Estimated by a model fitted to DFT

Crystal, Space group, Case, Method, Result
beta-silicon nitride, P63/m, Li-Mg pair (Li_Si–Mg_Si), estimated hybrid DFT (HSE06), binding energy E_b (isolated defects minus complex) for neutral pair from neutral constituents 1.73 eV
corundum (aluminum oxide), -, C-K pair (C_i–K_i), surrogate hybrid DFT (HSE06), binding energy E_b (isolated defects minus complex) for neutral pair from neutral constituents 3.96 eV
low quartz (silica), -, B-O pair (B_Si–O_i), estimated hybrid DFT (HSE06), binding energy E_b (isolated defects minus complex) for neutral pair from neutral constituents 1.99 eV
wurtzite zinc oxide, P63mc, Ga-Li pair (Ga_Zn–Li_i), ML-estimated hybrid DFT (HSE06), binding energy E_b (isolated defects minus complex) for Ga_Zn^{+1} + Li_i^{+1} ⇌ (Ga_Zn–Li_i)^{+2} -0.56 eV
4H-SiC, "P63mc, no. 186", Mn substitutional on C complexed with a Te substitutional on C, ML-estimated hybrid DFT (HSE06), binding energy E_b (isolated defects minus complex) for Mn_C^{-1} + Te_C^{+2} ⇌ (Mn_C–Te_C)^{+1} 1.09 eV
diamond cubic silicon, Fd-3m, Cu-Si pair (Cu_i–Si_i), surrogate hybrid DFT (HSE06), binding energy E_b (isolated defects minus complex) for Cu_i^{+1} + Si_i^{0} ⇌ (Cu_i–Si_i)^{+1} 0.86 eV
wurtzite gallium nitride, P63mc, Li-Ti pair (Li_Ga–Ti_Ga), estimated hybrid DFT (HSE06), binding energy E_b (isolated defects minus complex) for Li_Ga^{-2} + Ti_Ga^{+1} ⇌ (Li_Ga–Ti_Ga)^{-1} 1.26 eV
zinc-blende gallium arsenide, F-43m, Ga-K pair (Ga_i–K_i), ML-predicted hybrid DFT (HSE06), binding energy E_b (isolated defects minus complex) for neutral pair from neutral constituents 0.15 eV
monoclinic hafnia, -, Ni-Ti pair (Ni_Hf–Ti_Hf), surrogate hybrid DFT (HSE06), binding energy E_b (isolated defects minus complex) for Ni_Hf^{0} + Ti_Hf^{0} ⇌ (Ni_Hf–Ti_Hf)^{0} 0.2 eV
monoclinic ZrO2, P21/c, Ge on Zr's site next to Zn on Zr's site, ML-predicted hybrid DFT (HSE06), binding energy E_b (isolated defects minus complex) for Ge_Zr^{0} + Zn_Zr^{0} ⇌ (Ge_Zr–Zn_Zr)^{0} 0.66 eV
β-gallium(III) oxide, C2/m, C-Li pair (C_i–Li_i), estimated hybrid DFT (HSE06), binding energy E_b (isolated defects minus complex) for neutral pair from neutral constituents 0.44 eV
cubic diamond (carbon), -, complex of substitutional Be and interstitial vanadium, surrogate hybrid DFT (HSE06), binding energy E_b (isolated defects minus complex) for Be_C^{-1} + vanadium_i^{+2} ⇌ (Be_C–vanadium_i)^{+1} 5.25 eV
zinc-blende ZnSe, -, Ba-F pair (Ba_Zn–F_Se), ML-hybrid DFT (HSE06), binding energy E_b (isolated defects minus complex) for Ba_Zn^{0} + F_Se^{+1} ⇌ (Ba_Zn–F_Se)^{+1} 0.87 eV
HZO, Pc, "C-Zn pair (C_Hf–Zn_Zr), an ordered alloy", estimated hybrid DFT (HSE06), binding energy E_b (isolated defects minus complex) for Fermi level at the host's own trapped hole's level 1.03 eV